Surrogate-model predictions for known or invented materials.

compound & space group & functional & result \\
\hline
FrK$_{3}$WO$_{5}$ & C2 & ML-r2SCAN+rVV10 & V/N 19.9 Å³/atom \\
KLi$_{3}$TlAg$_{3}$Pb$_{8}$Br$_{24}$ & R3 & ML-r2SCAN+rVV10 shifted to the HSE06 gap & direct optical absorption onset E$_{onset}$ at 10 μm⁻¹ 4.03 eV \\